Output of a DFT surrogate for known or invented materials (not first-principles results)

At the ML-r2SCAN0 level, monoclinic Hf4O18PbPr2Rb2Sb2 in P2/m (remark: without LO-TO splitting) shows a highest phonon wavenumber at q = 0 (without LO–TO splitting) of 853 cm-1. At the ML-DFT (r2SCAN) level, monoclinic Ag18F36Sr2V in Cm (remark: without LO-TO splitting) shows a highest phonon wavenumber at q = 0 (without LO–TO splitting) of 502 cm-1. At the ML-r2SCAN+rVV10 level, monoclinic Ag2HgS3SiTe in Cm (remark: without LO-TO splitting) shows a highest phonon wavenumber at q = 0 (without LO–TO splitting) of 504 cm-1. At the ML-DFT (r2SCAN) level, trigonal S14SrZn13 in P3 (remark: without LO-TO splitting) shows a highest phonon wavenumber at q = 0 (without LO–TO splitting) of 355 cm-1. At the ML-DFT (r2SCAN) level, hexagonal CaEr4O13Si3 in P63 (remark: without LO-TO splitting) shows a highest phonon wavenumber at q = 0 (without LO–TO splitting) of 1041 cm-1. According to ML-DFT (r2SCAN), orthorhombic Al3Ba2TaZr3 in Cmmm (remark: without LO-TO splitting) has a highest phonon wavenumber at q = 0 (without LO–TO splitting) of 299 cm-1. According to ML-DFT (r2SCAN), Na2NiTiS4 in P2/m (remark: without LO-TO splitting) has a highest phonon wavenumber at q = 0 (without LO–TO splitting) of 342 cm-1. According to ML-DFT (r2SCAN), monoclinic CuFeGe in Cm (remark: without LO-TO splitting) has a highest phonon wavenumber at q = 0 (without LO–TO splitting) of 273 cm-1.